Machine-learning estimates, not calculations

[estimated r2SCAN+rVV10] hexagonal ScB2 (11-20) on top of cubic ThN (110): work of separation = 2.28 J/m^2
[estimated r2SCAN+rVV10] cubic V3Sn (100) on top of CsCl-type TbZn (110): work of separation = 2.9 J/m^2